Machine-learning estimates, not calculations

Crystal; Theory; Remark; Work of separation [J/m^2]
F-43m BeSe(100) on P4/nmm CaHCl(001); ML-predicted r2SCAN+rVV10; -; 0.46
hexagonal Ru (0001)/rhombohedral Ga3PO7 (11-20); ML-predicted r2SCAN+rVV10; this method failed a lab check: work of separation; 2.34
P6/mmm LaZn5(11-21) on P63/mmc TiSe(10-10); ML-predicted r2SCAN+rVV10; -; 1.5
hexagonal AuSn (10-11)/cubic NiMnSb (110); ML-predicted r2SCAN+rVV10; -; 1.74
I-42d CuInSe2(110) on P63/mmc CaIn2P2(10-10); ML-predicted r2SCAN+rVV10; -; 0.49
tetragonal Co2B (110)/rhombohedral RbNdO2 (0001); ML-predicted r2SCAN+rVV10; this method failed a lab check: work of separation; 0.6
cubic Cu3Au (111)/cubic Li3Sb (111); ML-predicted r2SCAN+rVV10; this method failed a lab check: work of separation; 1.27
monoclinic SrBi2O4 (100)/cubic ZnCr2O4 (110); ML-predicted r2SCAN+rVV10; -; 0.96
tetragonal Ti5Si4 (101)/rhombohedral Ni3C (10-14); ML-predicted r2SCAN+rVV10; -; 4.34
monoclinic BiO2 (111)/trigonal HfSe2 (0001); ML-predicted r2SCAN+rVV10; -; 0.29
Pm-3m HfRu(110) on Fmmm Rb2P3(001); ML-predicted r2SCAN+rVV10; this method failed a lab check: work of separation; 0.52
Y (0001) on an Al-terminated LiAlO2 (101) substrate; ML-predicted r2SCAN+rVV10; this method failed a lab check: a work of adhesion's change between two substrates; 2.54
cubic VRh3 (100)/cubic Na2Te (111); ML-predicted r2SCAN+rVV10; this method failed a lab check: work of separation; 1.01
trigonal Ti6O (0001)/cubic SmRh (111); ML-predicted r2SCAN+rVV10; -; 3.91
Sb(0001) on Si-ended RuSi(111) (caesium chloride structure); ML-predicted r2SCAN+rVV10; this method has passed no lab check, and failed one on pairs that react; 0.83
tetragonal Mo5Ge3 (101)/rhombohedral PdCoO2 (0001); ML-predicted r2SCAN+rVV10; -; 4.88
I4/mmm NbPd3(101) on Fm-3m ZrN(100); ML-predicted r2SCAN+rVV10; -; 3.18
cubic Pb (111)/tetragonal TiAlN2 (110) [rock salt (100)]; ML-predicted r2SCAN+rVV10; -; 0.76
tetragonal LiOH (001)/monoclinic NdB3O6 (10-1); ML-predicted r2SCAN+rVV10; -; 0.42
P63/mmc Ru(10-10) on P4/nmm TmOI(001); ML-predicted r2SCAN+rVV10; this method failed a lab check: work of separation; 0.81
P63/mcm Ti5Si3(10-11) on P63/mmc Hf3Al3C5(0001); ML-predicted r2SCAN+rVV10; -; 2.97
cubic HoTl (111)/tetragonal Ir3Si (101); ML-predicted r2SCAN+rVV10; -; 3.89
cubic BaMoO3 (111)/tetragonal RuO2 (100); ML-predicted r2SCAN+rVV10; -; 3.63
orthorhombic BaPdS2 (110)/rhombohedral RbDyO2 (10-14); ML-predicted r2SCAN+rVV10; -; 0.56
cubic YH2 (111)/tetragonal KInTe2 (211); ML-predicted r2SCAN+rVV10; this method failed a lab check: work of separation; 0.92
orthorhombic Y4C5 (100)/tetragonal CaHCl (001); ML-predicted r2SCAN+rVV10; this method failed a lab check: work of separation; 0.45
cubic TiRe (100)/cubic VRh3 (100); ML-predicted r2SCAN+rVV10; -; 5.68
cubic ScPt3 (111)/cubic ScAl3 (111); ML-predicted r2SCAN+rVV10; -; 4.33
hexagonal TaGe2 (0001)/hexagonal BaAg5 (0001); ML-predicted r2SCAN+rVV10; -; 2.03
hexagonal WC (11-20)/cubic HoTe (100); ML-predicted r2SCAN+rVV10; -; 2.15
Im-3m Na(110) on Pbcn W2C(010); ML-predicted r2SCAN+rVV10; -; 1.88
tetragonal NbP (103)/tetragonal TaO2 (110); ML-predicted r2SCAN+rVV10; -; 1.29